Within ML-r2SCAN, cubic CdMg₇TeS₇ in F-43m, cubic (at 300 kelvin) is found to have an isotopically pure lattice thermal conductivity of 10.3 W/(m K). C substituting for O (C_O) in monoclinic barium tin oxide Ba₂Sn₃O₈ in C2/m, monoclinic (at the defect's most favorable μ limit) was studied in ML-r²SCAN with HSE06 band edges (remark: further charges may be stable), where its formation energy with Fermi level in mid gap equals 4.36 eV. amorphous Si₀.₄₆Mg₀.₃₂La₀.₂₂O₀.₈₃₅N₀.₄₉ was studied in ML-HSE06 (remark: a learned potential made the glass), where its predicted gap with tail states equals 4.01 eV. In0.25Al0.25Ga0.5As0.25Sb0.75/In0.875Ga0.125P on InAs0.1875P0.8125(001) was studied in ML-HSE06+SOC (remark: this method failed a lab check), where its hole barrier from the first layer into the second equals 0.96 eV. Within ML-r²SCAN+U, triclinic potassium calcium titanium oxide K₅CaTi₆O₁₂ in P1, triclinic is found to have a predicted band gap of 0.76 eV. A Mg-on-Tl antisite defect (Mg_Tl) in rhombohedral TlMgN₃O₆ in R3, rhombohedral was studied in ML-HSE06 (remark: further charges may be stable), where its transition level above valence band (0/-1) equals 3.36 eV. the interface of β-Al₁.₅Ga₀.₅O₃ with β-AlGaO₃ (substrate: β-Al₀.₅Ga₁.₅O₃(001)) was studied in an ML model of a dielectric-dependent hybrid+SOC (remark: this method failed a lab check), where its electron barrier from the first layer into the second equals -0.39 eV. Within ML-r²SCAN+rVV10 with HSE06 band edges, Pd₃Sn (100)/InGaAs₂ (100) [zincblende (110)], coincidence cell 3 (remark: this method failed a lab check) is found to have an electron barrier of 0.06 eV. monoclinic lanthanum vanadium nitride LaVN₃ in P2₁/c, monoclinic was studied in ML-r2SCAN, where its electronic permittivity equals 10.3. Within ML-r²SCAN+rVV10, monolayer ZrSe2 on Ir(111) is found to have a unrelaxed work of separation of 1.40 J/m². amorphous 54.7SiO₂–16.3Nb₂O₅–29.1GeO₂ (mol%) was studied in ML-r2SCAN (remark: a learned potential made the glass), where its static dielectric constant equals 6.73. trigonal CoCsN₆O₁₃ in P-3m1, trigonal was studied in ML-r²SCAN+rVV10, where its mean electron mass equals 10.8 electron masses. the Be₅Au/InGaP₂ (001) metal-semiconductor junction was studied in ML-r²SCAN with HSE06 band edges (remark: this method failed a lab check), where its electron barrier equals 0.80 eV. Within ML-r²SCAN+rVV10, P-31m CaSb2O6(11-20) on Immm Ti3B4(001) (remark: this method failed a lab check) is found to have a work of separation of 4.13 J/m². The dilute limit of Cr doping in cubic Al in Pm-3n, cubic was studied in ML-r2SCAN, where its heat of solution from its element equals -0.36 eV. Within ML-r2SCAN, tetragonal ZnHg₃Sr₄Li₈P₈ in P-4m2, tetragonal is found to have an energy of formation of -0.85 eV per atom. Tl3Cd6OF19 in P-3 was studied in ML-r2SCAN, where its electronic permittivity equals 3.14. triclinic Pb₂₀H₃₄I₆NiO₄ in P-1, triclinic was studied in ML-r²SCAN+rVV10, where its mean electron mass equals 0.85 electron masses. A (1 1 0)-oriented surface of orthorhombic VPd₂ intermetallic in Immm, orthorhombic was studied in ML-r2SCAN, where its work function equals 4.69 eV. Within ML-r2SCAN, monoclinic VKO₂F₂ in P2₁/m, monoclinic is found to have a bulk modulus of 36.8 GPa. Ba2Ir2AgSn3 in P-1 was studied in ML-r2SCAN, where its plasma frequency equals 2.98 eV. amorphous 31.6La₂O₃–60.5ZrO₂–7.9GeO₂ (mol%) was studied in ML-r²SCAN+rVV10 (remark: a learned potential made the glass), where its Young's modulus equals 101 GPa. Within ML-r2SCAN, a (0 1 0)-oriented surface of monoclinic Ca₂Mg₂Cu₆V₉ intermetallic in Pm, monoclinic is found to have a surface energy of 1.24 J/m². The (021) surface of Ra4In2O7 in Cmcm (from the bulk band edges) was studied in ML-HSE06, where its ionization potential equals 3.73 eV. amorphous Sb₂₀Ge₂₀Se₄₇S₁₃ was studied in ML-r2SCAN (remark: a learned potential made the glass), where its static dielectric constant equals 15.1. Within ML-r²SCAN+rVV10, triclinic FeYbSiO₅ in P-1, triclinic is found to have an energy of formation of -2.83 eV per atom. amorphous W29Te46Se25 was studied in ML-r²SCAN+rVV10 (remark: a learned potential made the glass), where its Young's modulus equals 33.0 GPa. Within ML-r²SCAN+rVV10 with HSE06 band edges, monolayer BiOBr on 1T-TaSe2 (remark: this method failed a lab check) is found to have an electron barrier of 0.17 eV. orthorhombic MoRa₂Te₃F₂ in Pnma, orthorhombic was studied in ML-r2SCAN, where its bulk modulus equals 33.9 GPa. Within ML-r2SCAN, orthorhombic hafnium zirconium oxide Hf₂ZrO₆ in Pca2₁, orthorhombic (temperature: 300) is found to have a mean lattice thermal conductivity with one isotope of each element at 300 K by the Boltzmann equation in r2SCAN of 7.7 W/(m K). Within ML-r²SCAN with HSE06 band edges, Zn on Li's site in Li6NBr3 in Ibca (in the growth that favours it most) (remark: further charges may be stable) is found to have a formation energy with Fermi level in mid gap of 0.66 eV. Within an ML model of a dielectric-dependent hybrid+SOC, the interface of Sr₀.₅Ca₀.₅Hf₀.₂₅Sn₀.₇₅O₃ with KTaO₃ (substrate: KTa₀.₅Nb₀.₅O₃(001)) (remark: this method failed a lab check) is found to have a hole barrier from the first layer into the second of -0.47 eV.